Properties predicted by machine learning for possibly hypothetical materials.

[ML-r²SCAN+rVV10 with HSE06 band edges] trigonal SiO2 (10-11) covered by rhombohedral GeSb2Te4 (0001), fit 3: VBM of the film relative to the substrate = 4.40 eV
[ML-r2SCAN] Mg3Ca/amorphous SiO2 (remark: a learned potential made the glass): work of separation with slabs frozen at the interface geometry = 1.92 J/m^2
[ML-HSE06] CaCdFe8O14 in P4_2/nmc, no. 137: high-frequency relative permittivity = 5.10
[ML-HSE06] C2H6FrNO4S2 in P21/c: estimated band-gap energy = 7.06 eV
[ML-HSE06] Sr2HfF8 in Pnma: high-frequency relative permittivity = 2.30
[ML-r²SCAN+rVV10] interface between Cu (111) and TiSi2 (111) (C54 structure) (remark: this method failed a lab check): reversible work per unit area to separate the interface into two free surfaces = 2.76 J/m^2
[ML-r2SCAN] LaMoO3 in Pnma, no. 62 (remark: without LO-TO splitting): maximum zone-center phonon frequency (no LO-TO splitting) = 652 cm-1
[ML-RPBE] Sc3GeC2(100) surface in Pm-3n, no. 223: ΔE_N (RPBE) = -1.54 eV
[an ML model of a dielectric-dependent hybrid + SOC] β-AlGaO3/β-Al1.5Ga0.5O3 on β-Al1.25Ga0.75O3(−201) (remark: this method failed a lab check): CBM of the second layer relative to the first layer = 0.41 eV
[ML-r2SCAN] YPt2Si2(112) surface in I4/mmm, no. 139: E_vac − EF = 4.41 eV
[ML-r²SCAN+rVV10] LaRu4Ge6 in I-42m, no. 121: K0 = 156 GPa
[ML-r2SCAN] HgGeF6 in R-3, no. 148: modulus of elasticity in shear = 14.2 GPa
[ML-r²SCAN, quasi-harmonic to first order] Ga2TaCu in Fm-3m, no. 225: αV/3 at 300 K (r2SCAN) = 13.2 10⁻⁶/K
[an ML model of a dielectric-dependent hybrid + SOC] SrHf0.5Ti0.5O3/CaZrO3 on La0.5Bi0.5GaO3(001) (remark: this method failed a lab check): VBM of the first layer relative to the second layer = 0.20 eV
[ML-r2SCAN] Y2In on CdZnTe2(001): interface energy = -1.18 J/m^2
[ML-PBEsol] Ti3MnSn2Ir2 in Pban, no. 50: K0 = 178 GPa
[ML-r²SCAN+U] SrSO3(010) surface in P2_1/m, no. 11, from the bulk band edges: ionisation energy = 6.49 eV
[ML-r²SCAN+rVV10] Ga6TeSe5S6 in P2_1/m, no. 11: K0 = 26.6 GPa
[ML-r2SCAN] Ca2Ta7Ru7Pt15 in P-3m1, no. 164: enthalpy of formation = -0.64 eV/atom
[ML-r²SCAN+rVV10] Zr3TeSe2S6 in R3m, no. 160: estimated band-gap energy = 0.82 eV
[ML-r²SCAN+rVV10] Sr2YAgSe4 in P2_1, no. 4: hole eff. mass = 0.67 m_0
[ML-r²SCAN+rVV10] K4BeZnBr4Cl4 in P2_1/m, no. 11: electron effective mass = 0.48 m_0
[ML-r2SCAN] Pt3Zn in Pmmn, no. 59: enthalpy of formation = -0.31 eV/atom
[ML-r²SCAN+rVV10] interface between Ru (0001) and HfGeO4 (001) (scheelite structure) (remark: this method failed a lab check): reversible work per unit area to separate the interface into two free surfaces = 1.65 J/m^2
[ML-r²SCAN+rVV10] SrZnSnS4 in Ama2, no. 40: εs = 9.3
[ML-r2SCAN] a-Fe–Lu (73 at.% Fe and 27 at.% Lu) (remark: a learned potential made the glass): mass density = 9.42 g/cm³
[ML-r2SCAN] CaZn2N2 in I4/mcm, no. 140: εs = 24.0
[ML-r2SCAN] YAuZn in Pnma, no. 62: Drude plasma energy ħΩ_p = 4.04 eV
[ML-r²SCAN+rVV10 with HSE06 band edges] fcc Pt (111)/cubic InSb (110) (remark: this method failed a lab check): Ec − EF at the interface = -0.29 eV
[ML-r²SCAN with HSE06's shift] amorphous Zr74Ti15Hf11 oxide (remark: a learned potential made the glass; this method failed a lab check): estimated optical gap E_opt from Tauc extrapolation = 4.47 eV
[ML-r²SCAN with HSE06 band edges] MgV2O6 in C2/m, no. 12, Mg antisite on the vanadium site (remark: further charges may be stable): (+/0) thermodynamic transition level above the valence band edge = 1.40 eV
[ML-r2SCAN] CaHfOsF12 in P2, no. 3 (remark: without LO-TO splitting): maximum zone-center phonon frequency (no LO-TO splitting) = 733 cm-1